Surrogate-model predictions for possibly hypothetical materials

We ran ML-r²SCAN on intermetallic La2Y9Rh4Au3 (space group P-3m1) and found that its imaginary part of the dielectric constant due to interband transitions at 1 eV is 35.4.
We ran ML-r²SCAN on intermetallic Ag3Ga (space group Imm2) and found that its imaginary part of the dielectric constant due to interband transitions at 1 eV is 35.0.
We ran ML-r²SCAN on Al6NSe3S2 (space group C2/m) and found that its imaginary part of the dielectric constant due to interband transitions at 1 eV is 6.1.
When intermetallic ZrRh12In3 (space group P4/mmm) is calculated with ML-r²SCAN, the imaginary part of the dielectric constant due to interband transitions at 1 eV is 63.
We ran ML-r²SCAN on Mg2Ni3CuAs4 (magnesium nickel copper arsenide) (space group P-4m2) and found that its imaginary part of the dielectric constant due to interband transitions at 1 eV is 35.5.
When intermetallic Pd6Cu5Bi (space group P4/mmm) is calculated with ML-r²SCAN, the imaginary part of the dielectric constant due to interband transitions at 1 eV is 43.2.
When intermetallic YMg2Au4Sn (space group R-3m) is calculated with ML-r²SCAN, the imaginary part of the dielectric constant due to interband transitions at 1 eV is 46.1.
When Mg2Cu2Ag2Ge2Ir (space group Ima2) is calculated with ML-r²SCAN, the imaginary part of the dielectric constant due to interband transitions at 1 eV is 31.7.
When intermetallic TiTaNb4 (space group C2/m) is calculated with ML-r²SCAN, the imaginary part of the dielectric constant due to interband transitions at 1 eV is 28.7.
We ran ML-r²SCAN on W5As4 (tungsten arsenide) (space group I4/m) and found that its imaginary part of the dielectric constant due to interband transitions at 1 eV is 26.1.
We ran ML-r²SCAN on Y2Pd5Si2 (yttrium palladium silicide) (space group P4/mmm) and found that its imaginary part of the dielectric constant due to interband transitions at 1 eV is 37.5.
When Pb2InSbTe4 (space group R-3m) is calculated with ML-r²SCAN, the imaginary part of the dielectric constant due to interband transitions at 1 eV is 29.4.
We ran ML-r²SCAN on intermetallic Zr6MnSn2 (space group Pnnm) and found that its imaginary part of the dielectric constant due to interband transitions at 1 eV is 37.4.
We ran ML-r²SCAN on Mn2PdSi (manganese palladium silicide) (space group I-4m2) and found that its imaginary part of the dielectric constant due to interband transitions at 1 eV is 30.4.
We ran ML-r²SCAN on Zr3Al2Ge2Rh5 (space group C2/m) and found that its imaginary part of the dielectric constant due to interband transitions at 1 eV is 29.8.
When Sc2NiZnC (scandium nickel zinc carbide) (space group P4/mmm) is calculated with ML-r²SCAN, the imaginary part of the dielectric constant due to interband transitions at 1 eV is 19.6.
When La3Ag2Zn2Si4 (lanthanum silver zinc silicide) (space group Immm) is calculated with ML-r²SCAN, the imaginary part of the dielectric constant due to interband transitions at 1 eV is 21.4.
When Y26ZrSc3Zn3Co4 (space group C2/m) is calculated with ML-r²SCAN, the imaginary part of the dielectric constant due to interband transitions at 1 eV is 35.4.
We ran ML-r²SCAN on intermetallic WCoNiZn (space group R-3) and found that its imaginary part of the dielectric constant due to interband transitions at 1 eV is 40.9.
We ran ML-r²SCAN on Mn2Al3Ge (manganese aluminum germanide) (space group P21) and found that its imaginary part of the dielectric constant due to interband transitions at 1 eV is 33.2.
When MgSiPd6 (space group P4/mmm) is calculated with ML-r²SCAN, the imaginary part of the dielectric constant due to interband transitions at 1 eV is 29.0.
When YZr3Cr2Si8Rh15 (space group P21) is calculated with ML-r²SCAN, the imaginary part of the dielectric constant due to interband transitions at 1 eV is 35.2.
When intermetallic La3Ni3Rh8 (space group Immm) is calculated with ML-r²SCAN, the imaginary part of the dielectric constant due to interband transitions at 1 eV is 52.7.
We ran ML-r2SCAN+rVV10 on intermetallic K2Pd2Sn3 (space group Cmcm) and found that its imaginary part of the dielectric constant due to interband transitions at 1 eV is 18.5.